# Values estimated by a neural network for real and hypothetical materials

formula	symmetry	system	functional	remark	result
trigonal Cu₂ScGaO₄	P3̄m1, no. 164	platinum replacing scandium, in the growth that favours it most	ML-r2SCAN with HSE06 band edges	further charges may be stable	formation energy with the Fermi level at midgap 1.25 eV
triclinic ThTe₃Mo₇AuSe₁₆	P1, no. 1	gold antisite on the selenium site, in the growth that favours it most	ML-r2SCAN with HSE06 band edges	further charges may be stable	formation energy with the Fermi level at midgap 1.50 eV
monoclinic scandium tantalate	P2/c, no. 13	zinc replacing scandium	an ML model of the study of a defect (r2SCAN, against HSE06's band edges, with one trapped carrier's self-interaction removed)	further charges may be stable	defect formation energy E_f (EF at midgap, most favorable chemical potentials) 0.02 eV
Be2GeSiAs4	I-4	interstitial N	an ML model of the study of a defect (r2SCAN+rVV10, against HSE06's band edges)	further charges may be stable	defect formation energy E_f (EF at midgap, most favorable chemical potentials) 3.84 eV
hexagonal ScBiO₃	P6₃/mmc, no. 194	iron interstitial defect	an ML model of the study of a defect (r2SCAN, against HSE06's band edges)	further charges may be stable	defect formation energy E_f (EF at midgap, most favorable chemical potentials) 2.41 eV
orthorhombic MgP₂	Pna2₁, no. 33	oxygen replacing phosphorus	an ML model of the study of a defect (r2SCAN, against HSE06's band edges)	further charges may be stable	defect formation energy E_f (EF at midgap, most favorable chemical potentials) 2.89 eV
orthorhombic MgCdSe₂	Pmn2₁, no. 31	silver replacing cadmium	an ML model of the study of a defect (r2SCAN+rVV10, against HSE06's band edges, with one trapped carrier's self-interaction removed)	further charges may be stable	defect formation energy E_f (EF at midgap, most favorable chemical potentials) 0.54 eV
Cu4WO5	C2	O vacancy, in the growth that favours it most	ML-r2SCAN with HSE06 band edges	further charges may be stable	formation energy with the Fermi level at midgap 2.28 eV
AgAlS2	I-42d	F on S's site, in the growth that favours it most	ML-r2SCAN with HSE06 band edges	further charges may be stable	formation energy with the Fermi level at midgap 1.65 eV
SrAg2GeS4	I222	S vacancy, in the growth that favours it most	ML-r2SCAN with HSE06 band edges	further charges may be stable	formation energy with the Fermi level at midgap 1.20 eV
orthorhombic Ba₂MgAs₂	Cmc2₁, no. 36	oxygen replacing arsenic, in the growth that favours it most	ML-r2SCAN+rVV10 with HSE06 band edges	further charges may be stable	formation energy with the Fermi level at midgap 1.49 eV
monoclinic Ag₂Ga₂TeO₃	C2, no. 5	silver monovacancy, in the growth that favours it most	ML-r2SCAN+rVV10 with HSE06 band edges	further charges may be stable	formation energy with the Fermi level at midgap 0.64 eV
hexagonal W₇MoSe₁₆	P6̄m2, no. 187	rhenium replacing molybdenum, in the growth that favours it most	ML-r2SCAN+rVV10 with HSE06 band edges	further charges may be stable	formation energy with the Fermi level at midgap 0.71 eV
cubic perovskite strontium metasilicate	-	aluminum replacing silicon	an ML model of the study of a defect (r2SCAN, against HSE06's band edges, with one trapped carrier's self-interaction removed)	further charges may be stable	defect formation energy E_f (EF at midgap, most favorable chemical potentials) -1.69 eV
YZrCoNiSb2	R3m	interstitial H, in the growth that favours it most	ML-r2SCAN with HSE06 band edges	further charges may be stable	formation energy with the Fermi level at midgap 1.11 eV
Al2O3	C2/m	Se on O's site, in the growth that favours it most	ML-r2SCAN with HSE06 band edges	further charges may be stable	formation energy with the Fermi level at midgap 2.46 eV
orthorhombic MgSnAsP	I2₁2₁2₁, no. 24	oxygen replacing arsenic	an ML model of the study of a defect (r2SCAN+rVV10, against HSE06's band edges)	further charges may be stable	defect formation energy E_f (EF at midgap, most favorable chemical potentials) 2.82 eV
Li3OI	Pm-3m	Li vacancy, in the growth that favours it most	ML-r2SCAN+rVV10 with HSE06 band edges	further charges may be stable	formation energy with the Fermi level at midgap -0.18 eV
cubic Na₃Al₅O₁₂	Ia3̄d, no. 230	zirconium replacing sodium, in the growth that favours it most	ML-r2SCAN with HSE06 band edges	further charges may be stable	formation energy with the Fermi level at midgap 2.28 eV
tetragonal Sr₃Sc₂O₆	I4/mmm, no. 139	yttrium replacing strontium, in the growth that favours it most	ML-r2SCAN with HSE06 band edges	further charges may be stable	formation energy with the Fermi level at midgap -1.34 eV
SrGa2O4	P21/c	Pd on Ga's site, in the growth that favours it most	ML-r2SCAN with HSE06 band edges	further charges may be stable	formation energy with the Fermi level at midgap 2.38 eV
tetragonal Cu₂InGaS₄	I4̄, no. 82	phosphorus replacing sulfur, in the growth that favours it most	ML-r2SCAN with HSE06 band edges	further charges may be stable	formation energy with the Fermi level at midgap 0.85 eV
tetragonal Hf₃ZrO₈	I4̄2m, no. 121	zinc replacing zirconium, in the growth that favours it most	ML-r2SCAN with HSE06 band edges	further charges may be stable	formation energy with the Fermi level at midgap -0.16 eV
tetragonal lead titanium oxide	I4/m, no. 87	indium replacing titanium	an ML model of the study of a defect (r2SCAN, against HSE06's band edges, with one trapped carrier's self-interaction removed)	further charges may be stable	defect formation energy E_f (EF at midgap, most favorable chemical potentials) 0.45 eV
rhombohedral Mg₂BrI₃	R3̄m, no. 166	aluminum replacing magnesium, in the growth that favours it most	ML-r2SCAN+rVV10 with HSE06 band edges	further charges may be stable	formation energy with the Fermi level at midgap 0.66 eV
orthorhombic scandium(III) selenide	Fddd, no. 70	germanium replacing scandium	an ML model of the study of a defect (r2SCAN, against HSE06's band edges)	further charges may be stable	defect formation energy E_f (EF at midgap, most favorable chemical potentials) 0.80 eV
AlN	P63mc	Y on Al's site	an ML model of the study of a defect (r2SCAN, against HSE06's band edges, with one trapped carrier's self-interaction removed)	further charges may be stable	defect formation energy E_f (EF at midgap, most favorable chemical potentials) 2.07 eV
tetragonal strontium orthotitanate	I4/mmm, no. 139	rhodium replacing titanium	an ML model of the study of a defect (r2SCAN, against HSE06's band edges)	further charges may be stable	defect formation energy E_f (EF at midgap, most favorable chemical potentials) -0.26 eV
orthorhombic zinc monoantimonide	Pbca, no. 61	oxygen replacing antimony, in the growth that favours it most	ML-r2SCAN with HSE06 band edges	further charges may be stable	formation energy with the Fermi level at midgap 1.99 eV
Cu2HgSnS4	I-42m	interstitial H	an ML model of the study of a defect (r2SCAN, against HSE06's band edges)	further charges may be stable	defect formation energy E_f (EF at midgap, most favorable chemical potentials) 1.14 eV
CdAl4Sb4Se	R3m	Se on Sb's site, in the growth that favours it most	ML-r2SCAN+rVV10 with HSE06 band edges	further charges may be stable	formation energy with the Fermi level at midgap 0.55 eV
monoclinic Cd₃Al₂P₄	P2₁/c, no. 14	tin replacing phosphorus, in the growth that favours it most	ML-r2SCAN with HSE06 band edges	further charges may be stable	formation energy with the Fermi level at midgap 1.22 eV